Machine-learning estimates, not calculations

With estimated HSE06, we obtain for a nearest-neighbor pair of a Ta atom occupying a Hf site and Nb on the Hf site in HfSiO4 [I41/amd] (remark: shallow levels aren't counted) a +1/0 level below the conduction band minimum of 2.64 eV.
With ML-estimated HSE06, we obtain for the Fe_Hf-N_i pair in monoclinic HfO2 (remark: shallow levels aren't counted) a CBM-referenced depth of ε(+2/+1) of 4.61 eV.
Calculations on As on O's site next to Cl on O's site in sinoite (Si2N2O) with ML-estimated HSE06 (remark: shallow levels aren't counted) yield an energy of the +1/0 transition below the conduction band bottom of 4.43 eV.
With ML-estimated HSE06, we obtain for a nearest-neighbor pair of a Cl_i interstitial and Zr substituting for Sn in alpha-SnO [P4/nmm] (remark: shallow levels aren't counted) a +1/-1 thermodynamic level below the CBM of 0.14 eV.